crystal  space group  case  method  median free path of the heat carriers [nm]
BiSeBr  Pnma  at 300 K  ML-r2SCAN+rVV10  12.1